Calculated results with some random noise added

[approximate r2SCAN meta-GGA] ordered Hf0.5Zr0.5O2 [Pc], Ar interstitial migration, ordered ferroelectric, q=0 (remark: r2SCAN's barrier changed by -0.35 eV from the smaller supercell to the larger, so it may not be converged in the cell's size): migration barrier along [0 0 1] = 1.3 eV
[approximate HSE06 hybrid DFT] YF3 (yttrium(III) fluoride) [Pnma], Cr interstitial migration, orthorhombic, q=0, unpaired electrons: 4: migration barrier along [0 1 0] = 0.33 eV
[approximate r2SCAN meta-GGA] Si3N4 (trisilicon tetranitride) [P6_3/m], Fe interstitial migration, β-phase, q=+1, unpaired electrons: 3: migration barrier along [0 0 1] = 0.36 eV
[approximate r2SCAN meta-GGA] ZrN [Fm-3m], C migration by the vacancy mechanism, rock-salt, on N's site, paired with a vacancy of N: E_m (3D) = 4.42 eV
[approximate HSE06 hybrid DFT] BeO (beryllium monoxide) [P6_3mc], Zn–vacancy pair moving on the Be sublattice, wurtzite, q=-2: migration energy for two-dimensional diffusion in the (0 0 1) plane = 1.54 eV
[approximate HSE06 hybrid DFT] ZrO2 [P21/c], Ti migration by the interstitial mechanism, monoclinic, charge +2 (remark: If the spin changes on the way, to 2 unpaired electrons, the barrier in HSE06 could be as low as 2.35 eV): migration barrier along [1 0 1] = 2.4 eV
[approximate r2SCAN meta-GGA] La2O3 (lanthanum(III) oxide) [P-3m1], Hf–vacancy pair moving on the La sublattice, hexagonal, q=-2: migration energy for two-dimensional diffusion in the (0 0 1) plane = 1.68 eV
[approximate r2SCAN meta-GGA] TiO2 [I41/amd], Fe migration by the interstitial mechanism, anatase, charge +3, unpaired electrons: 5: E_m (3D) = 0.7 eV
[approximate HSE06 hybrid DFT] WS2 (tungsten(IV) sulfide) [P6_3/mmc], As interstitial migration, bulk 2H, q=-1 (remark: In r2SCAN a form with the displaced host atom further from the guest, or the host further rearranged, lies up to 0.3 eV below the lowest compact form): migration energy for two-dimensional diffusion in the (0 0 1) plane = 0.87 eV
[approximate r2SCAN meta-GGA] Ge (germanium) [Fd-3m], Ar interstitial migration, diamond-cubic, q=0: E_m (3D) = 1.46 eV
[approximate HSE06 hybrid DFT] Al2O3 (aluminium oxide) [R-3c], F interstitial migration, corundum, q=+1 (remark: At the highest saddle the closed shell isn't the lowest electronic state): migration energy for two-dimensional diffusion in the (0 0 1) plane = 2.68 eV
[approximate HSE06 hybrid DFT] GaP (gallium monophosphide) [F-43m], Zn interstitial migration, zinc-blende, q=+2: E_m (3D) = 0.59 eV